Rough figures, taken from calculations and perturbed at random.

The approximate HSE functional places the migration barrier in all three dimensions for K_i diffusion in zinc blende InP (q=+1) at 1.27 eV.
The entry for Al in place of Ga or In at the interface of In0.25Ga0.75N on GaN(0001) (2.85×10¹⁴ per cm²) records the approximate HSE solute energy within In0.25Ga0.75N referenced to that within GaN as about -0.02 eV.
[approximate r2SCAN (Ansatz, unrelaxed)] The ΦBn shift for Al for Si in plane 4 (site 4, with 4 Si as neighbours) at a contact of amorphous Ti0.50Si0.50 on Si, sample 9 is about 0.5 eV.
For a Σ3(112) grain boundary in W with H at interstitial site 3 and substitutional P at the tight site, the approximate r²SCAN ΔE_seg per defect is -0.55 eV.
Approximate r²SCAN puts the lowest energy found at a separation of 3.74 Å relative to the nearest-neighbor pair (charge state +2) for F on O's site next to Ta on Hf's site in HfZrO4 (Pc, an ordered alloy) at -0.33 eV.
The predicted activation energy of diffusion for Vac_Ni-mediated Al_Ni diffusion in fcc Ni, using approximate r²SCAN, is 3.10 eV.
The ΔEv (Al0.9375Ga0.0625As relative to Al0.3125Ga0.6875As) for the AlxGa1−xAs (x = 0.9375)/AlxGa1−xAs (x = 0.3125) interface on a (001) GaAs substrate, according to approximate HSE06+SOC, is -0.4 eV.
We consider a N dopant on a P site complexed with an In vacancy defect in cubic InP (F-43m, #216) (remark: N_P–v_In(+1) can rearrange into a lower defect; the host may rearrange around N_P–v_In(+1); N_P–v_In can rearrange into a lower defect; v_In(0) can rearrange into a lower defect; the host may rearrange around v_In(0); v_In can rearrange into a lower defect), for which the approximate HSE binding energy (N_P^× + Vac_In^× + h⁺ ⇌ (N_P–Vac_In)^•, energy released on pairing) is 1.44 eV.
Checked the approximate HSE06+SOC ΔEc (ZnO relative to Mg0.3125Zn0.6875O) for the MgxZn1−xO (x = 0.3125)/ZnO interface on a (10−10) GaN substrate and got about -0.4 eV.
